The (01$\bar{1}$1) surface plane of Ag$_8$AuF$_6$ (P$\bar{3}$, #147) was studied in ML-r2SCAN meta-GGA, where its work function equals 5.3 eV.